# Values estimated by a neural network for possibly hypothetical materials

ML-r2SCAN meta-GGA run on Rb3KBe2H8 [P-3m1] finished: CBM effective mass = 0.7 m_e
ML-r²SCAN+rVV10 run on Li3Ca2PaS6 [C2/m] finished: CBM effective mass = 19 m_e
ML-r2SCAN meta-GGA run on Er3Si2O7Cl3 [P2_1] finished: CBM effective mass = 1.3 m_e
ML-r2SCAN meta-GGA run on RaSrTa2O7 [Immm] finished: CBM effective mass = 0.6 m_e